Surrogate-model predictions:

We ran ML-DFT-r2SCAN on cubic Ir$_{6}$Nb$_{2}$B (#225) and found that its spectral reflectance R(λ) at 633 nm is 55.4 %. We ran ML-DFT-r2SCAN on triclinic AgBi$_{2}$S$_{4}$O$_{14}$ (#2) and found that its vibrational Helmholtz free energy at 600 K is -42 meV per atom. When Na3Ag3W2O6I6 (R-3) is calculated with ML-DFT-r2SCAN, the m$_{e}$*[001] is 4.1 m_0. We ran ML-r2SCAN+U on monoclinic V$_{2}$InAg$_{3}$O$_{8}$ (#15) (at 300 K) and found that its upper cut-off frequency enclosing 90% of the integrated spectral thermal conductivity κ(ω) is 311 cm⁻¹.